The numbers that follow are not calculations or measurements: all are machine-learned estimates of what the specified method would give. Some random noise has been added.

Method: ML-predicted HSE06; property: pair binding energy (neutral charge states, negative if unbound); structure: a defect pair in germanium with a vacant Ge site next to the Ta interstitial; value: 2.83 eV.
ML-predicted HSE06 puts the neutral-pair binding energy for a single Mn atom replacing Ge adjacent to one In atom in place of a host Ge atom in SiGe (F-43m) at 0.5 eV.
System: a single Sc interstitial paired with a single Na interstitial at nearest-neighbour distance in SiGe; functional: ML-predicted HSE06; pair binding strength (energy by which the neutral pair lies below its separate neutral constituents): about 1.0 eV.
Result for a single Li interstitial trapped by a vacancy whose nearest neighbours include two Sb in germanium, ML-predicted HSE06 level, sequential binding energy (energy with which the preformed neutral cluster holds one further neutral interstitial): about 1.8 eV.
For the total association energy (energy released when the vacancy and all dopants come together, all species neutral) of a single Sb2PV defect in Si, ML-predicted HSE06 yields 4.8 eV.
Turning to interstitial Ni trapped by a cluster of one P substituted next to a vacancy in silicon (remark: all defects neutral), the ML-predicted HSE06 incremental interstitial binding energy amounts to 4.3 eV.
The neutral-pair binding energy (positive when the pair is more stable than its separate neutral parts) obtained with ML-predicted HSE06 for a pair of adjacent defects in germanium comprising substitutional N on the Ge site and a single P atom replacing Ge is 1.8 eV.
In the case of germanium containing one Au atom in an interstitial position attached to the P4V complex, the trapping energy (energy released when the neutral cluster binds one more neutral interstitial) from ML-predicted HSE06 is 4.2 eV.
